Machine-learning estimates for known or invented materials:

When the GaN(0001)–La5Si3 interface is calculated with ML-r2SCAN meta-GGA, the energy per unit interface area is 0.51 J/m2. When the diamond(111)–Au3Zn interface is calculated with ML-r2SCAN meta-GGA, the energy per unit interface area is 3.78 J/m2.